# Learned estimates of DFT results for possibly hypothetical materials (not simulated directly)

[ML-G0W0 with spin-orbit coupling] monoclinic FLa4O3SbSe (P21): predicted energy gap = 2.00 eV
[ML-r2SCAN on a learned potential's paths] monoclinic GeOSe (P21/c), Se hopping between interstitial positions, ion charge: 2, path: the easiest: migration barrier = 0.47 eV
[ML-r²SCAN] VBO4 (P-1), temperature: 300: isotopically pure average lattice thermal conductivity at 300 K (r2SCAN, BTE) = 5.2 W/(m·K)
[ML-r2SCAN+U and HSE06] tetragonal Cl5Co4Cs9F15Tl3 (I4/mcm): optical permittivity ε_opt = 2.67
[ML-r²SCAN] rhombohedral O12P3TlW (R-3): formation energy from the elements = -2.11 eV per atom
[ML-r²SCAN] SrGa2Si2Te2As3 (P3m1): optical permittivity ε_opt = 9.7
[ML-r²SCAN] LaPtO3 (C2/m), (130) surface, from the bulk band edges: VBM depth below vacuum = 4.71 eV
[ML-r²SCAN] orthorhombic AlNaS2 (Pna21): effective mass (holes) = 2.44 mₑ
[ML-r2SCAN+rVV10] amorphous Cu52Al48 oxynitride with 9% N (remark: a learned potential made the glass): modulus of elasticity = 111 GPa
[ML-r2SCAN+rVV10] KNa2Li6V3S12 (R-3): isotopically pure average lattice thermal conductivity at 300 K (r2SCAN, BTE) = 0.78 W/(m·K)
[ML-r2SCAN+rVV10] amorphous Si0.45Te0.36Ge0.19 (remark: a learned potential made the glass): formation energy = 0.11 eV per atom
[ML-r²SCAN] hexagonal Ni2SnU (P63/mmc), V_U⁰, in the uranium-rich limit: ΔE_f = 2.96 eV
[ML-r2SCAN+rVV10] monoclinic BiCoZn (C2/m): predicted energy gap = 0.00 eV
[ML-r²SCAN] rhombohedral Ag6Pt7 (R-3m), (20-25) face: WF = 4.87 eV
[ML-r²SCAN] tetragonal Ag9CaSr2 (P42/n): formation energy from the elements = -0.18 eV per atom
[ML-r²SCAN] Ta4Nb2N (Fd-3m), neutral Nb vacancy, Nb-rich: ΔE_f = 3.03 eV
[ML-r²SCAN] tetragonal Fe9RhSn2 (I4/mmm): average linear thermal expansion coefficient at 300 K = 13.0 ×10⁻⁶ K⁻¹
[ML-r2SCAN+U] rhombohedral Cr2F9O3ScW2 (R32), (0001) face: surface energy σ = 1.03 J/m²
[ML-r2SCAN+rVV10] amorphous Sn30Sb9Te51Se10 (remark: a learned potential made the glass): formation energy = -0.10 eV per atom
[ML-r2SCAN+rVV10] In4GeS7 (Pc): predicted energy gap = 1.82 eV
[ML-r²SCAN] hexagonal Cl2Eu7H12 (P-6) (remark: without LO-TO splitting): maximum zone-center phonon frequency (no LO-TO splitting) = 1121 cm^-1
[ML-r2SCAN+rVV10] amorphous Sn0.49Zn0.41Ge0.1O1.59 (remark: a learned potential made the glass): formation energy = -1.69 eV per atom
[ML-r²SCAN] a-Al2O3/V3Cu interface (remark: a learned potential made the glass; this method failed a lab check): gate electrode EWF = 3.95 eV
[ML-r²SCAN] rhombohedral IrK2Pd3Se6 (R-3m), V_Se⁰, in the selenium-rich limit: ΔE_f = 2.29 eV